Approximate values: calculated results with some random noise added.

Modelling a pair made of a substitutional Zr impurity at the Hf site and an O vacancy in monoclinic HfO2 (No. 14) with approximate HSE06 hybrid DFT, one finds that the E_c − ε(0/-1) is about 0.56 eV.
Using approximate HSE06 hybrid DFT, we find that the E_c − ε(0/-2) for a pair made of a substitutional La impurity at the Hf site and a substitutional La impurity at the Hf site in ordered Hf0.5Zr0.5O2 (No. 7, ordered mixed crystal) (remark: the host may rearrange around La_Hf–La_Hf(0); La_Hf–La_Hf(-2) can rearrange into a lower defect; La_Hf–La_Hf can rearrange into a lower defect) is about 4.36 eV.
Entry for a pair made of a substitutional Li impurity at the Ga site and a substitutional Sn impurity at the Ga site in wurtzite GaN (No. 186): approximate HSE06 hybrid DFT E_c − ε(+1/0) = about 3.27 eV.
We consider Cl on C's site next to Ti on Si's site in 4H-SiC (P63mc), for which the approximate HSE06 hybrid DFT E_c − ε(+1/0) is -0.10 eV.
The approximate HSE06 hybrid DFT result for the E_c − ε(0/-1) of Cl on O's site next to a vacancy of O in Cu2O (Pn-3m) is 0.64 eV.
We consider a pair made of a substitutional In impurity at the Ga site and a Ga self-interstitial in wurtzite GaN (No. 186), for which the approximate HSE06 hybrid DFT E_c − ε(+3/+1) is about 1.65 eV.
The table lists the approximate HSE06 hybrid DFT E_c − ε(0/-2) for a pair made of H in an interstitial position and H in an interstitial position in cubic Sc2O3 (No. 206) as about 1.5 eV.
The entry for a pair made of a substitutional Sn impurity at the Hf site and F in an interstitial position in m-HfO2 (remark: Sn_Hf–F_i(+1) can rearrange into a lower defect; Sn_Hf–F_i(+1) is lower with its parts further apart; Sn_Hf–F_i can rearrange into a lower defect) records the approximate HSE06 hybrid DFT E_c − ε(+1/0) as about 5.1 eV.
The approximate HSE06 hybrid DFT data give the E_c − ε(0/-1) for a pair made of a substitutional N impurity at the O site and an O vacancy in sapphire (Al2O3) as 2.5 eV.
